Estimated by a model fitted to DFT

ML-predicted HSE06 run on periclase (magnesia), potassium-on-magnesium substitution next to an iron interstitial defect finished: binding energy (positive if they attract) (K_Mg(-1) + Fe_i(+1) → K_Mg–Fe_i(0)) = 0.6 eV
surrogate HSE06 run on monoclinic hafnia in P21/c, no. 14, vacant oxygen site next to a copper interstitial defect finished: binding energy (positive if they attract) (between neutral defects) = 1.71 eV
surrogate HSE06 run on 4H-SiC in P63mc, Br on C's site next to vanadium (V, which isn't a vacancy) on Si's site finished: binding energy (positive if they attract) (Br_C(+1) + vanadium_Si(0) → Br_C–vanadium_Si(+1)) = 1.98 eV
ML-predicted HSE06 run on carbon in Fd-3m, no. 227, beryllium interstitial defect next to a beryllium interstitial defect finished: binding energy (positive if they attract) (Fermi level at the valence band's top) = -0.53 eV
ML-estimated HSE06 run on alpha-quartz silicon dioxide, phosphorus-on-silicon substitution next to a vanadium interstitial defect finished: binding energy (positive if they attract) (P_Si(+1) + vanadium_i(+2) → P_Si–vanadium_i(+3)) = -1.81 eV
surrogate HSE06 run on cubic gallium(III) arsenide, yttrium-on-gallium substitution next to an oxygen interstitial defect finished: binding energy (positive if they attract) (between neutral defects) = 0.32 eV
ML-estimated HSE06 run on 2H-tungsten diselenide in P63/mmc, no. 194, lithium-on-tungsten substitution next to a nitrogen-on-selenium substitution finished: binding energy (positive if they attract) (Li_W(-1) + N_Se(0) → Li_W–N_Se(-1)) = 0.5 eV
ML-estimated HSE06 run on zinc-blende indium(III) phosphide in F-43m, no. 216, sodium-on-indium substitution next to a hydrogen interstitial defect finished: binding energy (positive if they attract) (Na_In(-1) + H_i(+1) → Na_In–H_i(0)) = 1.08 eV
surrogate HSE06 run on hexagonal gallium(III) nitride, calcium-on-gallium substitution next to a hafnium-on-gallium substitution finished: binding energy (positive if they attract) (Ca_Ga(0) + Hf_Ga(+1) → Ca_Ga–Hf_Ga(+1)) = 0.24 eV
estimated HSE06 run on monoclinic gallium(III) oxide, copper-on-gallium substitution next to a magnesium-on-gallium substitution finished: binding energy (positive if they attract) (Cu_Ga(0) + Mg_Ga(-1) → Cu_Ga–Mg_Ga(-1)) = 0.12 eV
surrogate HSE06 run on BN in F-43m, S on N's site next to interstitial K finished: binding energy (positive if they attract) (S_N(+1) + K_i(+1) + 2 e⁻ → S_N–K_i(0)) = -0.14 eV
ML-predicted HSE06 run on wurtzite zinc(II) oxide, bromine-on-oxygen substitution next to a hydrogen interstitial defect finished: binding energy (positive if they attract) (Br_O(+1) + H_i(+1) → Br_O–H_i(+2)) = -0.5 eV
ML-HSE06 run on InGaZnO4 in P2/m, Hf on Ga's site next to Te on O's site, an ordered alloy finished: binding energy (positive if they attract) (Fermi level at the conduction band's bottom) = 0.05 eV
ML-estimated HSE06 run on rutile titania in P42/mnm, no. 136, fluorine-on-oxygen substitution next to a lanthanum-on-titanium substitution finished: binding energy (positive if they attract) (Fermi level at the host's own trapped hole's level) = 0.19 eV
surrogate HSE06 run on α-aluminum oxide in R-3c, no. 167, phosphorus-on-oxygen substitution next to a zirconium-on-aluminum substitution finished: binding energy (positive if they attract) (P_O(+4) + Zr_Al(+1) → P_O–Zr_Al(+5)) = -1.05 eV
ML-predicted HSE06 run on monoclinic zirconium dioxide in P21/c, no. 14, carbon-on-zirconium substitution next to a hafnium-on-zirconium substitution finished: binding energy (positive if they attract) (C_Zr(+3) + Hf_Zr(0) → C_Zr–Hf_Zr(+3)) = 0.05 eV